ML estimates.

Compound	Symmetry	Case	Method	Remark	Result
Pnma LaGaO3(100) on P63/mmc WS2(0001)	-	-	ML-r2SCAN+rVV10	this method failed a lab check	work of separation 0.41 J/m2
InSe	P63/mmc	Cl on Se's site	ML-r2SCAN+rVV10 with HSE06 band edges	further charges may be stable	E(0/-) - E_VBM 1.17 eV
Lu2Si2O7	C2/m	Ce on Lu's site	ML-HSE06 hybrid DFT	further charges may be stable	E(+/0) - E_VBM 2.98 eV
SiC₆As₂F₁₈Cl₄(10-2) surface	P2₁/c	-	ML-r2SCAN+rVV10	-	surface energy γ 0.10 J/m2
amorphous As54La32Al7Ta7 oxide	-	-	ML-r2SCAN meta-GGA	a learned potential made the glass	formation energy per atom (ΔEf) -2.66 eV/atom
Sn3TiO8	P-1	(21-1) surface	ML-r2SCAN meta-GGA	-	ionization potential 7.65 eV
a-AlTaInOx (Al:Ta:In = 41:38:21)	-	-	ML-r2SCAN+rVV10	a learned potential made the glass	Young's modulus (Y) 114 GPa
HfNiBi	Pmma	-	ML-r2SCAN meta-GGA	-	plasma frequency 4.03 eV
LaCo₃Si₂(011) surface	Imma	-	an ML model of the study of adsorption in HSE06+D4 (starting from r2SCAN's structures)	-	HSE06-D4 adsorption energy of NH₃ -1.24 eV
a-SnTiGaOx (Sn:Ti:Ga = 37:32:31)	-	-	ML-r2SCAN+rVV10	a learned potential made the glass	Young's modulus (Y) 124 GPa
GaAlAsP	R3m	-	ML-r2SCAN meta-GGA	-	ion-clamped dielectric constant (r²SCAN) 9.0
Pt₃Si on diamond(110)	-	-	ML-r2SCAN with HSE06 band edges	this method failed a lab check	Ec − EF at the interface 4.28 eV
RhZn₄	P3₁12	-	ML-r2SCAN meta-GGA	-	estimated VBM–CBM gap 0.00 eV
Li₂TlBBr₂O₉	C2/m	-	ML-HSE06 hybrid DFT	-	high-frequency dielectric constant 2.99
ZrMoO5	C2221	O migration by the vacancy mechanism, charge: -2, path: the easiest	ML-HSE06 on a learned potential's paths	-	diffusion energy barrier 0.90 eV
Ti₄Au₄N₃(10-11) surface	P-6m2	-	ML-r2SCAN meta-GGA	-	electron work function 4.13 eV